AlCoGe₂Se₃S [P3̄1m]; ML-HSE06 hybrid DFT; electronic contribution to the dielectric constant 8.9
Li₄MgSeO₆ [C2]; ML-HSE06 hybrid DFT; electronic contribution to the dielectric constant 3.13
cesium lutetium zinc sulfide (CsLuZnS₃) [Cmcm]; ML-r2SCAN meta-GGA; r2SCAN-calculated ε_inf 4.51
MgBeSn2As4 [I-4]; ML-r²SCAN and r²SCAN+rVV10; electronic contribution to the dielectric constant 11.0